ML-r²SCAN+rVV10 with HSE06 band edges predicts that R-3 ZnGeO3(0001) on P63mc PbI2(0001) [4H polytype] has a barrier height for holes going from ZnGeO3 to PbI2 of -0.5 eV.

ML-r²SCAN+rVV10 with HSE06 band edges predicts that rhombohedral InF3 (0001) on trigonal Hf2N2S (0001), coincidence cell 2 has a barrier height for holes going from InF3 to Hf2N2S of -5.0 eV.

ML-r²SCAN+rVV10 with HSE06 band edges predicts that α-BaCu2S2 (001) on pyrochlore La2Zr2O7 (110) has a barrier height for holes going from BaCu2S2 to La2Zr2O7 of 2.8 eV.

ML-r²SCAN+rVV10 with HSE06 band edges gives hexagonal CdSe (10-10) on tetragonal HgCdTe2 (112) [zincblende (110)] a barrier height for holes going from CdSe to HgCdTe2 of -0.7 eV.

ML-r²SCAN+rVV10 with HSE06 band edges gives Fm-3m Mg2Sn(110) on P63/mmc InGaO3(11-20) a barrier height for holes going from Mg2Sn to InGaO3 of 3.7 eV.

ML-r²SCAN+rVV10 with HSE06 band edges gives trigonal AlPO4 (10-10) on rhombohedral ZnTiO3 (10-14) a barrier height for holes going from AlPO4 to ZnTiO3 of -2.3 eV.

ML-r²SCAN+rVV10 with HSE06 band edges predicts that Fm-3m HfO2(111) on I41/amd BaCu2O2(112) has a barrier height for holes going from HfO2 to BaCu2O2 of -2.0 eV.

ML-r²SCAN+rVV10 with HSE06 band edges gives Fm-3m CaO(100) on Fm-3m NaCl(100) a barrier height for holes going from CaO to NaCl of 2.0 eV.

ML-r²SCAN+rVV10 with HSE06 band edges gives orthorhombic ScAlN2 (010) [wurtzite (10-10)] on tetragonal CuGaS2 (101) a barrier height for holes going from ScAlN2 to CuGaS2 of -0.8 eV.

ML-r²SCAN+rVV10 with HSE06 band edges gives P63/mmc MoTe2(0001) on P63/mmc WSe2(0001) a barrier height for holes going from MoTe2 to WSe2 of 0.0 eV.

ML-r²SCAN+rVV10 with HSE06 band edges gives trigonal SnSe2 (0001) on tetragonal PtS2 (110) a barrier height for holes going from SnSe2 to PtS2 of -0.1 eV.

ML-r²SCAN+rVV10 with HSE06 band edges predicts that orthorhombic Pb3O4 (100) on tetragonal GeO2 (110) has a barrier height for holes going from Pb3O4 to GeO2 of 1.3 eV.

ML-r²SCAN+rVV10 with HSE06 band edges predicts that δ-ZnCl2 (010) on cubic BP (110) has a barrier height for holes going from ZnCl2 to BP of -3.0 eV.

ML-r²SCAN+rVV10 with HSE06 band edges predicts that cubic SrZrO3 (100) on half-Heusler VFeSb (110) has a barrier height for holes going from SrZrO3 to VFeSb of -2.7 eV.

ML-r²SCAN+rVV10 with HSE06 band edges predicts that Cmcm Ta3N5(001) on P21/m V2O5(001) has a barrier height for holes going from Ta3N5 to V2O5 of 2.3 eV.

ML-r²SCAN+rVV10 with HSE06 band edges gives cubic KBr (100) on cubic GaSb (100) a barrier height for holes going from KBr to GaSb of -3.4 eV.

ML-r²SCAN+rVV10 with HSE06 band edges gives tetragonal Cu2CdSiTe4 (110) on trigonal GeS2 (10-11), coincidence cell 2 a barrier height for holes going from Cu2CdSiTe4 to GeS2 of 1.8 eV.

ML-r²SCAN+rVV10 with HSE06 band edges gives rock-salt HoN (100) on hexagonal MoS2 (0001), coincidence cell 2 (remark: 4f levels left out) a barrier height for holes going from HoN to MoS2 of 0.8 eV.

ML-r²SCAN+rVV10 with HSE06 band edges predicts that tetragonal CuInS2 (103) on antiperovskite Sr3BiN (100) has a barrier height for holes going from CuInS2 to Sr3BiN of -1.0 eV.

ML-r²SCAN+rVV10 with HSE06 band edges gives orthorhombic Na2S5 (110) on orthorhombic Ag2SeO4 (011) a barrier height for holes going from Na2S5 to Ag2SeO4 of 0.7 eV.

ML-r²SCAN+rVV10 with HSE06 band edges predicts that chalcopyrite CuAlTe2 (001) on cubic ErNiSb (110) (remark: 4f levels left out) has a barrier height for holes going from CuAlTe2 to ErNiSb of -0.4 eV.

ML-r²SCAN+rVV10 with HSE06 band edges predicts that cubic KMgF3 (100) on orthorhombic Bi2GeO5 (110), coincidence cell 3 has a barrier height for holes going from KMgF3 to Bi2GeO5 of -2.7 eV.

ML-r²SCAN+rVV10 with HSE06 band edges predicts that half-Heusler LiZnP (110) on α-Mg3Sb2 (0001) has a barrier height for holes going from LiZnP to Mg3Sb2 of -0.4 eV.

ML-r²SCAN+rVV10 with HSE06 band edges predicts that orthorhombic NaAlF4 (010) on orthorhombic SrCaSi (001) has a barrier height for holes going from NaAlF4 to SrCaSi of -7.2 eV.